hexagonal Rb2KAg9Al6 in P6/mmm, hexagonal by ML-DFT-r2SCAN => room-temperature resistivity 23.3 micro-ohm cm
cubic LiIn7 in Fm-3m, cubic by ML-DFT-r2SCAN => room-temperature resistivity 14.6 micro-ohm cm